Approximate values from a learned model for materials that may not exist:

[ML-r²SCAN] Tb11Rh4Ti9 (Cmmm): DOS at E_F = 0.85 per eV per atom
[ML-r²SCAN] Ga2Ag12BiPd21 (R-3): DOS at E_F = 0.400 per eV per atom